According to ML-DFT (r2SCAN), KGaSnF6 in P3 has a mean electron effective mass of 1.0 m_e.

According to ML-DFT (r2SCAN), cesium barium strontium iodide (Cs2BaSrI6) in P2_1/c has an estimated band gap of 4.6 eV.

At the ML-DFT (r2SCAN) level, amorphous Zr34Al28P25B13 oxide (remark: a learned potential made the glass) shows a static dielectric constant of 10.

According to ML-r2SCAN+rVV10 with HSE06 band edges, I4/mmm ZrH2(112) on Pnma Nd2S3(100) (remark: this method failed a lab check; 4f levels left out) has an electron barrier of -0.4 eV.